These notes report only estimates from a machine-learned model of what the named methods would give, not calculations or measurements. Some random noise has been added.

Modelling interstitial scandium at the interface between EuSi2 (ThSi2 type) and Ge(110) (remark: an idealized interface) with ML-r2SCAN meta-GGA, one finds that the segregation energy (final minus initial energy as the dopant leaves the semiconductor interior for the best interface site) is about -2.5 eV.
Our ML-r2SCAN meta-GGA estimate of the solute segregation energy (energy with the dopant at its preferred interface site less that with it in the semiconductor) for beryllium at a site normally held by Si at the interface of Si(001) with an overlayer of a-Zn0.7Zr0.3O1.3 (remark: an idealized interface; a learned potential made the glass) is -0.6 eV.
The ML-r2SCAN meta-GGA result for the segregation energy (dopant energy at the best interface site minus that inside the semiconductor) of the selenium-on-Si substitution at the Si(001) face beneath a layer of a-SiO2 (remark: an idealized interface; a learned potential made the glass) is about -0.7 eV.
In ML-r2SCAN meta-GGA, the interface segregation energy (lowest-energy interface site minus semiconductor bulk site) associated with substitutional antimony located at the Ge(001)/HfSi2 (C49) boundary (remark: an idealized interface) is -1.3 eV.
